Estimates, from a fitted model

# ML-estimated band gap E_g [electron volts]; ML-estimated static dielectric constant ε(0); ML-estimated formation enthalpy [eV/atom]; ML-estimated Young's modulus [gigapascals]; ML-estimated Debye θ [K]
Ag2SiTeSe2 | 1.5, 11.0, -0.28, 35.6, 170
BP4Se8 | 2.0, 10.6, -0.16, 22.3, 160
TaAsO5 | 4.3, 13.4, -2.3, 118, 370
In8S3.21Se11.79 | 1.6, 17.2, -0.55, 39.9, 190
O3Bi | 1.8, 18.9, -0.72, 130, 310
Co2.63In0.37O4 | 1.4, 13.2, -1.4, 199, 510
Si0.3Sn0.7Se2 | 1.7, 12.4, -0.46, 30.9, 170
Al0.01In0.99Sb | 0.21, 16.9, -0.15, 55, 210
CeGdS3 | 1.3, 20.8, -2.4, 91, 280
InP0.99As0.01 | 1.4, 12.6, -0.36, 85, 300
Al6NSb5 | 0.78, 14.3, -0.30, 73, 290
Sr2MgAs2 | 1.6, 13.7, -1.2, 66, 270
Bi1.77Sb0.23YO4Cl [P4/mmm] | 2.3, 23.0, -2.2, 96, 300
Er2ZnO4 | 4.6, 12.4, -3.3, 162, 390
Zn0.9Sr0.1O | 3.2, 9.5, -1.9, 105, 390
Ba2As1.08Bi0.92Se5 | 1.2, 34.9, -1.2, 48.7, 190
Eu0.85Pb0.15Se | 1.6, 14.6, -2.1, 71, 210
MnP3.95As0.05 | 0.24, 22.1, -0.36, 273, 700
Si0.15Ge0.85S | 1.9, 14.4, -0.41, 44.3, 260
BiAs3O9 | 3.6, 15.5, -1.4, 108, 360
Sr2Ni(BO3)2 | 4.1, 9.3, -2.8, 127, 480
Rb2ZnB9Se9 | 2.6, 7.5, -0.43, 31.3, 200
In0.5P0.57Ga0.43As0.5 | 1.4, 13.1, -0.38, 94, 310
Li2Pd0.05Pt0.95O3 [C2/m] | 2.1, 11.5, -1.5, 128, 390
K5SiAs3 | 1.3, 10.9, -0.58, 23.5, 200
Sr3La6Al4C2O22 | 5.5, 16.8, -3.4, 144, 440
EuCo0.25In1.75As2 | 0.36, 19.5, -0.72, 71, 210
Si0.95Ge0.05S2 | 3.6, 6.0, -0.8, 31.0, 280
KSb(SeO4)2 | 4.0, 9.6, -1.3, 43.0, 260
Rb2ZnGe3S8 | 3.2, 7.9, -0.9, 33.4, 220
La3AgSiTe7 | 1.3, 16.9, -1.2, 60, 190
RbCrO2 | 2.8, 10.4, -2.1, 171, 460